Estimated by a model fitted to DFT

{"compound": "monoclinic NbAs2(20-1) deposited on hexagonal YGa2(10-11)", "method": "ML-predicted r2SCAN+rVV10", "work of separation [J/m²]": 2.24}
{"compound": "cubic VH2(111) deposited on rhombohedral Al4C3(0001)", "method": "ML-predicted r2SCAN+rVV10", "remark": "this method failed a lab check: work of separation", "work of separation [J/m²]": 0.91}
{"compound": "tetragonal TaNi2(110) deposited on orthorhombic GaO2H(100)", "method": "ML-predicted r2SCAN+rVV10", "remark": "this method failed a lab check: work of separation", "work of separation [J/m²]": 1.11}
{"compound": "cubic ZrRu(110) deposited on cubic CaSe(100)", "method": "ML-predicted r2SCAN+rVV10", "remark": "this method failed a lab check: work of separation", "work of separation [J/m²]": 1.26}
{"compound": "tetragonal AgAlSe2(110) deposited on monoclinic MgMoO4(110)", "method": "ML-predicted r2SCAN+rVV10", "work of separation [J/m²]": 0.57}
{"compound": "Ga(010) on Y-ended YB2(11−21) (aluminium diboride structure)", "method": "ML-predicted r2SCAN+rVV10", "remark": "this method has passed no lab check, and failed one on pairs that react", "work of separation [J/m²]": 2.22}
{"compound": "cubic Co2FeAl(110) deposited on monoclinic HgCdO2(100)", "method": "ML-predicted r2SCAN+rVV10", "remark": "this method failed a lab check: work of separation", "work of separation [J/m²]": 2.36}
{"compound": "tetragonal Pd4Se(100) deposited on cubic ZnAl2O4(110)", "method": "ML-predicted r2SCAN+rVV10", "remark": "this method failed a lab check: work of separation", "work of separation [J/m²]": 1.46}